Estimates, from a fitted model

# ML-estimated elastic constant C11 [GPa]; ML-estimated Debye temperature [K]; ML-estimated atomic volume Ω [Å³ per atom]; ML-estimated thermal conductivity [W/m·K]; ML-estimated bulk modulus B [GPa]
Y-Nd compound Y₀.₀₃Nd₀.₉₇ | 55 163 34 10 33.0
CdSb2 | 41 175 31 2.1 34.4
Hf-Zr compound Hf₀.₀₈Zr₀.₉₂ | 140 261 23 17 92
Mo₅Si₀.₇B₂.₃ | 500 526 12.2 25 285
Cs₂KTbBr₆ (cesium potassium terbium bromide) | 31 131 40 0.53 14.3
Ti-V compound Ti₀.₇₇V₀.₂₃ | 140 282 16.7 13 107
HfC0.25N0.75 | 605 471 11.8 57 272
Ti-Cr compound Ti₀.₂₉Cr₀.₇₁ | 310 533 13.6 40 184
Ba(ClO3)2 | 40 234 16.2 1.6 26.7
Fe-Ni compound Fe₀.₃₃Ni₀.₆₇ | 240 451 11.3 130 179
Hf0.8Zr0.2C0.967 | 490 581 12.8 33 236
VCoO₂ (vanadium cobalt oxide) | 260 468 10.1 7.0 172
Er3Sc5O12 | 300 546 12.4 5.0 176
PrAgBiI₇ (praseodymium silver bismuth iodide) | 28 112 40 0.27 16.3
Fe-Pd compound Fe₀.₄₃Pd₀.₅₇ | 240 330 13.9 46 178
HoVTe₄ (holmium vanadium telluride) | 76 172 28 2.7 35.6